Machine-learning estimates, not calculations

monoclinic HfO2 in P21/c, In on Hf's site next to Se on O's site
functional: estimated HSE06 hybrid DFT
pair binding energy (isolated defects minus complex) for In_{Hf} (q = -1) + Se_{O} (q = +2) → (In_{Hf}–Se_{O}) (q = +1): 1.02 eV

monoclinic Ga2O3, (N_{i} + S_{O}) complex
functional: surrogate HSE06 hybrid DFT
pair binding energy (isolated defects minus complex) for S_{O} (q = +2) + N_{i} (q = +1) → (S_{O}–N_{i}) (q = +3): 0.53 eV